CsGdCl4 (P1) by ML-r²SCAN+rVV10 -> hole effective mass 6.5 m0
amorphous InAsSe (atomic ratio In:As:Se = 23:31:46) by ML-r²SCAN with HSE06's shift (remark: a learned potential made the glass; this method failed a lab check) -> predicted optical gap E_opt from Tauc extrapolation 1.25 eV
amorphous Zn22.7In15.6Al6.2O55.5 by ML-r²SCAN+rVV10 (remark: a learned potential made the glass) -> modulus of elasticity in tension 102 GPa
Bi4SeS2 (R-3m) by ML-r²SCAN -> predicted band-gap energy 0.00 eV